Approximate values from a learned model for known or invented materials (not first-principles results).

| Crystal | Space group | Functional | Result |
|---|---|---|---|
| NdFe4Al8 (110) | I4/mmm | ML-r2SCAN | surface energy γ 1.89 J/m2 |
| Ba2ScSnB8 | P-3m1 | ML-r2SCAN | Drude plasma frequency 3.51 eV |